# Properties predicted by machine learning (not first-principles results)

Li3Ca2PN4 (P21/m, monoclinic) by ML-r2SCAN meta-GGA -> shear modulus 68 GPa
Ni6P5Pd6 (P-6m2, hexagonal) by ML-r2SCAN meta-GGA -> shear modulus 43.0 GPa
CuAu4Ga2 (R-3m, rhombohedral) by ML-r2SCAN meta-GGA -> shear modulus 18.2 GPa
Mg7ZnCo4Ge8Ru4 (P3m1, trigonal) by ML-r2SCAN meta-GGA -> shear modulus 60 GPa
Mg3FeInN4 (Pc, monoclinic) by ML-r2SCAN meta-GGA -> shear modulus 66 GPa
AlCoB6Mo2Ir2O18 (C2, monoclinic) by ML-r²SCAN+U -> shear modulus 90 GPa
Mg7Pt2Au2 (Imm2, orthorhombic) by ML-r2SCAN meta-GGA -> shear modulus 29.9 GPa
Zn4AsPI2 (I4/mmm, tetragonal) by ML-r²SCAN+rVV10 -> shear modulus 22.2 GPa